Estimated by a model fitted to DFT

P42/n Zr3Si(110) on P4/nmm CaHBr(001) by surrogate r2SCAN+rVV10 (remark: this method failed a lab check: work of separation) -> work of separation 0.57 J/m²
Cd(0001)/tetragonal MoO<sub>2</sub>(100) interface by surrogate r2SCAN+rVV10 -> work of separation 0.72 J/m²
Mo<sub>2</sub>GaC(0001)/IrGe<sub>4</sub>(10-10) interface by surrogate r2SCAN+rVV10 -> work of separation 3.91 J/m²
Si<sub>2</sub>CN<sub>4</sub>(100)/NiF<sub>2</sub>(100) interface by surrogate r2SCAN+rVV10 -> work of separation 1.33 J/m²
Sr<sub>2</sub>NBr(10-11)/Xe(111) interface by surrogate r2SCAN+rVV10 -> work of separation 0.17 J/m²
PdSi(011)/NbB(111) interface by surrogate r2SCAN+rVV10 -> work of separation 3.4 J/m²
Ta(100)/Lu<sub>2</sub>Ti<sub>2</sub>O<sub>7</sub>(100) interface by surrogate r2SCAN+rVV10 (remark: this method failed a lab check: work of separation) -> work of separation 1.76 J/m²
ZrNi<sub>3</sub>(10-10)/Nb<sub>3</sub>S<sub>4</sub>(11-20) interface by surrogate r2SCAN+rVV10 -> work of separation 2.2 J/m²
Na<sub>3</sub>OCl(110)/rhombohedral LaAlO<sub>3</sub>(11-20) interface by surrogate r2SCAN+rVV10 -> work of separation 0.97 J/m²
P4/mmm TiAl(101) on R-3c Zr3O(10-11) by surrogate r2SCAN+rVV10 -> work of separation 2.93 J/m²
P213 PtAl(110) on I4/mmm Sr2TiO4(110) by surrogate r2SCAN+rVV10 (remark: this method failed a lab check: work of separation) -> work of separation 1.62 J/m²
hexagonal Co(0001)/BaS(100) interface by surrogate r2SCAN+rVV10 (remark: this method failed a lab check: work of separation) -> work of separation 1 J/m²
TmIn<sub>3</sub>(111)/YH<sub>2</sub>(111) interface by surrogate r2SCAN+rVV10 -> work of separation 1.59 J/m²
WC(10-11)/monoclinic MoO<sub>2</sub>(100) interface by surrogate r2SCAN+rVV10 -> work of separation 2.78 J/m²
monoclinic Ga<sub>2</sub>O<sub>3</sub>(100)/CuFeO<sub>2</sub>(01-12) interface by surrogate r2SCAN+rVV10 -> work of separation 1.76 J/m²
RuB<sub>2</sub>(001)/BiSe<sub>2</sub>(10-1) interface by surrogate r2SCAN+rVV10 (remark: this method failed a lab check: work of separation) -> work of separation 2.29 J/m²
I-4 Ni3P(100) on Cmcm ScGe2(010) by surrogate r2SCAN+rVV10 -> work of separation 3.21 J/m²
Fm-3m Li2O(111) on F-43m GaSb(111)B by surrogate r2SCAN+rVV10 -> work of separation 0.56 J/m²
hexagonal CdSe(0001)A/Li<sub>2</sub>O(111) interface by surrogate r2SCAN+rVV10 -> work of separation 0.37 J/m²
Li(110) in contact with ε-TaN-type TaN(11−20) by surrogate r2SCAN+rVV10 (remark: this method has passed no lab check, and failed one on pairs that react) -> work of separation 2.15 J/m²
P6/mmm CoSn(10-10) on Fd-3m C(111) by surrogate r2SCAN+rVV10 (remark: this method failed a lab check: work of separation) -> work of separation 4.5 J/m²
NbAs<sub>2</sub>(20-1)/ScSe(100) interface by surrogate r2SCAN+rVV10 -> work of separation 1.76 J/m²
ZrGe(001)/Cr<sub>2</sub>AlC(0001) interface by surrogate r2SCAN+rVV10 -> work of separation 3.66 J/m²
Ca(110)/Tm(0001) interface by surrogate r2SCAN+rVV10 -> work of separation 1.49 J/m²